amorphous Sb29Te58Se13 by ML-r2SCAN+rVV10 (remark: a learned potential made the glass) -> E 20.7 GPa
amorphous Hf82Al11Zr7 oxide by ML-r2SCAN+rVV10 (remark: a learned potential made the glass) -> E 152 GPa
glassy carbon-hydrogen (87 at.% C and 13 at.% H, ρ = 3.004 g/cm³) by ML-r2SCAN+rVV10 (remark: a learned potential made the glass) -> E 663 GPa
glassy Ti0.89Te0.11Ox by ML-r2SCAN+rVV10 (remark: a learned potential made the glass) -> E 107 GPa
glassy Zr0.85Ti0.11N0.04 by ML-r2SCAN meta-GGA (remark: a learned potential made the glass; the modulus is about 15% above a fully relaxed glass's) -> E 70 GPa
glassy Te0.76Si0.12Ga0.12 by ML-r2SCAN+rVV10 (remark: a learned potential made the glass) -> E 20.1 GPa
amorphous P61Zn31Ga8 oxide by ML-r2SCAN+rVV10 (remark: a learned potential made the glass) -> E 55 GPa
glassy Se0.41Ge0.35Te0.24 by ML-r2SCAN+rVV10 (remark: a learned potential made the glass) -> E 19.7 GPa